Predictions of a model fitted to DFT for possibly hypothetical materials

Crystal  Symmetry  Case  Theory  Remark  Result
Ga in W at 550 K  -  -  ML-r²SCAN  -  free energy of grain boundary segregation -1.01 eV
ScSbSe₃  No. 11  Hf(Sc) defect  ML-r²SCAN+rVV10 with HSE06 band edges  further charges may be stable  (+1/0) charge transition level above the VBM 1.01 eV
Fm3̄m barium fluoride (111)/P2₁2₁2₁ barium metasilicate (001)  -  -  ML-r²SCAN+rVV10 with HSE06 band edges  -  valence-band edge of the film above that of the substrate -2.23 eV
PdAu₃Bi₄  No. 25  -  ML-r²SCAN  -  shear modulus 16.7 GPa